Compound, Space group, Case, Theory, Remark, Result
InAl5Sb6, P31m, -, ML-HSE06 with spin-orbit coupling, -, predicted band gap 1.3 eV
hexagonal V, P6/mmm, isolated Co impurity, ML-r2SCAN meta-GGA, -, ΔH_sol (elemental solute reference) -0.2 eV
cubic Ni2VGe, Fm-3m, (110)-oriented surface, ML-r2SCAN meta-GGA, -, surface energy 1.6 J m-2
junction between GaAsSb (43.75% Sb) and GaAsSb (93.75% Sb) on a (001) InP substrate, -, -, ML-HSE06+SOC, this method failed a lab check, conduction band offset (second layer relative to the first layer) 0.4 eV
triclinic Rb3BaYZrSb4, P1, "Zr–Y exchange defect, charge: 0", ML-r²SCAN+rVV10, -, site-exchange energy for two neighboring atoms 0.4 eV
hexagonal Bi2Ge3O9, P6_3/m, Sb_Ge center, ML-DD-RSH-CAM, further charges may be stable, (+/0) defect level above the top of the valence band 3.8 eV
Ho4Zn2Sn4PdO18, P-1, -, ML-r²SCANh, -, ΔH_f -2.4 eV/atom
trigonal Ti3VMg2, P-3m1, (0001)-oriented surface, ML-r2SCAN meta-GGA, -, surface energy 1.5 J m-2
rhombohedral ZnCuO2, R-3m, -, ML-HSE06 hybrid DFT, -, electronic contribution to the dielectric constant 5.1
crystalline Mo3HfLa4 electrode on a-HfO2, -, -, ML-r2SCAN meta-GGA, a learned potential made the glass; this method failed a lab check, "effective gate work function φ_m,eff 3.3 eV"
fcc Rh(111)/monoclinic HfS3(001) contact, -, -, ML-r²SCAN+rVV10 with HSE06 band edges, this method failed a lab check, n-type Schottky barrier height 0.3 eV
tetragonal ScVIr2Sb2, I-42d, "(116)-oriented surface, from the bulk band edges", ML-HSE06 hybrid DFT, -, ionization potential 4.4 eV
glassy S0.43Ge0.32Si0.25, -, -, ML-HSE06 hybrid DFT, a learned potential made the glass, predicted band gap (tail states excluded) 2.1 eV
FeNiSi2, Pmn21, (100) surface, ML-r2SCAN meta-GGA, -, vacuum work function 4.7 eV
rhombohedral Ac4RhF15, R-3, (21-34)-oriented surface, ML-r2SCAN meta-GGA, -, surface energy 0.6 J m-2
monoclinic C4H6CuN6Na2O4, P2/c, -, ML-HSE06 hybrid DFT, -, predicted band gap 3.7 eV
orthorhombic Ca4Si2Ag2BiSb, Fmmm, -, ML-r2SCAN meta-GGA, -, predicted band gap 0.0 eV
tetragonal LaBiOTe2, P4/nmm, at 300 K, ML-r²SCAN+rVV10, -, isotope-pure lattice thermal conductivity (LTC) 2.6 W/m-K
tetragonal IrZn3Al12, P4/mmm, -, ML-r2SCAN meta-GGA, -, ΔH_f -0.1 eV/atom
amorphous SiO2/HfO2 with an oxide layer of 50% Lu and 50% Tl, -, -, ML-r2SCAN meta-GGA, a learned potential made the glass; this method failed a lab check; the HfO2 is largely crystalline, change in threshold voltage -0.74 V
TiZn2 contact on Ge(111), -, -, ML-r²SCAN with HSE06 band edges, this method failed a lab check, n-type Schottky barrier height 0.5 eV
monolayer Bi2Se3 on Pd(110), -, -, ML-r²SCAN+rVV10, -, W_ad (unrelaxed) 2.3 J m-2
X1-Lu2SiO5, -, "Si–O exchange defect, charge: 0", ML-r2SCAN meta-GGA, -, site-exchange energy for two neighboring atoms 10.2 eV
monoclinic LaInS3, P2_1/m, -, ML-r²SCAN and r²SCAN+rVV10, -, electronic contribution to the dielectric constant 6.5
"glassy silicon boron aluminum oxynitride (B/(Si+B+Al) = 0.2, Al/(Si+B+Al) = 0.05, N/(N+O) = 0.26)", -, -, ML-r²SCAN+rVV10, a learned potential made the glass, formation energy per atom -2.3 eV/atom
Li4Sr3Se4, Immm, -, ML-r2SCAN meta-GGA, -, electronic contribution to the dielectric constant 5.4
SrFe(NbO4)2, P-1, -, ML-r²SCAN+U, -, effective hole mass 6 m_e
tetragonal Nb5Ni4As4, I4/m, -, ML-r2SCAN meta-GGA, -, ΔH_f -0.6 eV/atom
junction between In0.875Al0.0625Ga0.0625As and In0.5625Al0.4375As0.375P0.625 on a (110) InP substrate, -, -, ML-HSE06+SOC, this method failed a lab check, conduction band offset (second layer relative to the first layer) 0.6 eV
monoclinic RaY2Zr4Se12, C2/m, -, ML-r²SCAN+rVV10, -, G-modulus 17 GPa
ReB2 contact on GaAs(100), -, -, ML-r2SCAN meta-GGA, -, interface energy E_int 2.9 J m-2
rhombohedral AgZrO3, R-3, "(0001)-oriented surface, from the bulk band edges", ML-r2SCAN meta-GGA, -, ionization potential 5.6 eV